Note: every value here is a machine-learned estimate of the named method's result; none was calculated or measured. Some random noise has been added.

As for the W_i defect at the silicon (001) face beneath a layer of palladium (fcc) (remark: an idealized interface), the minimum segregation energy (interface minus semiconductor interior, at the most favourable site) with estimated r²SCAN comes out at -1.9 eV.
For the best-site segregation energy for lanthanum on SiGe (110) with the O interstitial at the interface (remark: an idealized interface), the estimated r²SCAN value is about -2.24 eV.
When P on Al's site next to S on N's site in wurtzite AlN (P63mc) is treated with estimated HSE06, the binding energy of the complex (> 0 is attractive) for neutral pair from neutral constituents is 0.66 eV.
Turning to the copper (111)/hafnium oxide (-111) (baddeleyite type) boundary decorated with O at an areal density of 3.4 nm^-2 (remark: not checked against measurements), the estimated r²SCAN impurity-modified work of separation amounts to 1.10 J/m².
For the interface segregation energy (referenced to the dopant inside the semiconductor, negative if the best interface site attracts it) of the Co interstitial at the boundary between silicon (111) and a film of RhSn2 (remark: an idealized interface), estimated r²SCAN yields -1.9 eV.
Evaluating the binding energy (energy released when two neutral defects form a neutral pair) for one Se atom in place of a host Mo atom and the S_Mo substitutional defect in adjacent positions in the monolayer molybdenum ditelluride lattice with estimated HSE06 gives about 0.7 eV.
The short answer is that the estimated HSE06 binding energy (positive if they attract) (between neutral defects) for a chlorine–yttrium defect pair (ClS–YZn) in cubic ZnS is about 0.47 eV.
We report the estimated r²SCAN film-substrate work of separation (including relaxation, with the impurity remaining on the surface where it is more stable) for a film of iridium (111) on B-terminated aluminium diboride-structured vanadium diboride (0001) with 9.3 O atoms per square nanometre at the interface (remark: not checked against measurements) as 0.2 J/m².
We consider N on the Si sublattice in the interfacial region of lanthanum dihydride (relaxed from COD 1538926)/silicon (111) (remark: an idealized interface), for which the estimated r²SCAN segregation energy (energy change on moving the dopant from inside the semiconductor to its most stable interface site) is -0.8 eV.
The estimated r²SCAN relaxed film-substrate work of separation for titanium (0001)/VSi-terminated A15-structured trivanadium silicide (001) with Cl at an areal density of 6.4 nm^-2 between film and substrate (remark: not checked against measurements) is 0.7 J/m².
For an overlayer of gold (001) on ζ-Fe2N-structured ditungsten carbide (101) with 0.40 ML of B at the buried interface (remark: not checked against measurements), the relaxed work of separation (cost per unit area of detaching the film, with the impurity on the more favourable face) at the estimated r²SCAN level of theory is 1.5 J/m².
Going by estimated HSE06, the E$_{bind}$ for neutral pair from neutral constituents (energy cost of separating the pair) for the chromium–niobium complex ($\mathrm{Cr_{i}}$–$\mathrm{Nb_{Si}}$) in zinc-blende Si$_{0.5}$Ge$_{0.5}$ (F-43m, cubic, an ordered alloy) should be 1.5 eV.
Our estimated r²SCAN estimate of the relaxed work of separation (impurity left on the energetically preferred surface) for copper (111) on bixbyite-structured yttrium oxide (110) with C at 0.50 monolayer coverage between them (remark: not checked against measurements) is about 0.75 J/m².
Property: work of separation; system: titanium aluminide (101) in contact with olivine-structured beryllium aluminate (101) across an interface containing 6.2 O atoms per square nanometre (remark: not checked against measurements); estimated r²SCAN value: 1.57 J/m².
The entry for a single Al atom replacing Si at the buried interface of VRh3-covered silicon (111) (remark: an idealized interface) records the estimated r²SCAN best-site segregation energy as -1.2 eV.
The binding energy of the complex for neutral defects (isolated defects minus complex) that estimated HSE06 assigns to Ga_{La}-Nb_{La} in rhombohedral LaAlO3 is 1.3 eV.
At the estimated HSE06 level, the association energy for neutral pair from neutral constituents (positive = bound) for the sulfur-chromium pair (S_Si–Cr_i) in silicon-I is 1.0 eV.
